Compound; Theory; Remark; Valence band offset Ev(film) − Ev(substrate) [eV]
R3̄m AgScO₂(112̄0)/I4/mmm Ca₄As₂O(001) stack; ML-r²SCAN+rVV10 with HSE06 band edges; -; -2.19
Immm Na₂PtO₂(001)/Pm3̄m PbTiO₃(110) stack; ML-r²SCAN+rVV10 with HSE06 band edges; -; 1.23
Pmn21 AgCu2PS4(110) on P63/mmc MoSe2(0001); ML-r²SCAN+rVV10 with HSE06 band edges; -; -0.17
P4/mbm KAlF₄(102)/Fd3̄m Si(110) stack; ML-r²SCAN+rVV10 with HSE06 band edges; -; -6.61
Fm3̄m LiCl(100)/P6₃mc GaN(112̄0) stack; ML-r²SCAN+rVV10 with HSE06 band edges; -; -2.16
Fddd Sc₂Se₃(001)/Pnma BiCuS₂(100) stack; ML-r²SCAN+rVV10 with HSE06 band edges; -; 0.05
Fm3̄m KCl(100)/I4/mmm Sr₄P₂O(001) stack; ML-r²SCAN+rVV10 with HSE06 band edges; -; -4.09
Fm-3m Na2S(110) on Imma Ca3GeO(121); ML-r²SCAN+rVV10 with HSE06 band edges; -; -3.68
R3̄m KYS₂(0001)/R3̄m NaScO₂(101̄4) stack; ML-r²SCAN+rVV10 with HSE06 band edges; -; 2.38
P2₁/m ZrSe₃(001)/R3m GeTe(112̄0) stack, coincidence cell 2; ML-r²SCAN+rVV10 with HSE06 band edges; -; -0.83
R3̄c AlF₃(0001)/Fm3̄m ZnF₂(111) stack, coincidence cell 2; ML-r²SCAN+rVV10 with HSE06 band edges; -; -1.36
I4̄2d MgGeAs₂(101)/P3̄m1 Ho₂O₂Se(011̄1) stack; ML-r²SCAN+rVV10 with HSE06 band edges; 4f levels left out; 0.86